Rb5Sc5S6O4 (space group P-1), As on S's site by ML-HSE06 (remark: further charges may be stable) -> (+1/0) donor level above the valence band 1.06 eV